Neural-network predictions for known or invented materials (not calculations)

Crystal  Theory  Remark  Work of adhesion (at most twice the metal's surface energy) [J/m²]
Cu(001)/LiTaO<sub>3</sub>(10−10) (lithium niobate structure)  ML-r2SCAN+rVV10  this method failed a lab check  0.98
NiAl(110)/YB-ended YB<sub>2</sub>(11−21) (aluminium diboride structure)  ML-r2SCAN+rVV10  this method failed a lab check  2.82
AgMg(110)/N-ended Ta<sub>2</sub>N(0001) (ε-Fe2N structure)  ML-r2SCAN+rVV10  this method failed a lab check  1.69
Sn(100)/B-ended YB<sub>2</sub>(0001) (aluminium diboride structure)  ML-r2SCAN+rVV10  this method failed a lab check  1.15
Mg(0001)/KTaO<sub>3</sub>(110) (cubic perovskite structure)  ML-r2SCAN+rVV10  this method failed a lab check  0.94
TiN(001)/ReB<sub>2</sub>(11−20) (rhenium diboride structure)  ML-r2SCAN+rVV10  this method failed a lab check  2.73
Fe(110)/BeAl<sub>2</sub>O<sub>4</sub>(101) (olivine structure)  ML-r2SCAN+rVV10  this method failed a lab check  1.71
Cd(0001) on KBr(110) (rock salt structure)  ML-r2SCAN+rVV10  this method failed a lab check  0.311